Task: estimate the ML-r2SCAN with HSE06 band edges result for interstitial Ta in TiTa2O7 (P-1) (in the growth that favours it most) (remark: further charges may be stable).
Answer: formation energy (E_F = E_g/2) -2.72 eV

Task: estimate the ML-r2SCAN+rVV10 with HSE06 band edges result for In on the Cd site in CdTe (P6₃mc) (at the allowed chemical potentials that minimize its formation energy) (remark: further charges may be stable).
Answer: formation energy (E_F = E_g/2) 0.00 eV